Estimates, from a fitted model

For each compound: ML-estimated Debye temperature θ_D [kelvins]; ML-estimated maximum zone-centre phonon frequency [cm⁻¹]
lutetium palladium germanide (LuPd₂Ge) (Fm3̄m, #225) 230 200
Ti4Cu2Se 360 340
bismuth strontium selenide (Bi₈Sr₃Se₁₅) 180 170
ScSbAu₂ 160 180
La₅Ge₀.₂₁P₂.₇₉ 240 250
Fe₀.₉Ni₁.₁ intermetallic (Fm3̄m, #225) 420 280
silver molybdenum selenide (Ag₂Mo₄Se₈) 180 320
RbBr0.97I0.03 130 94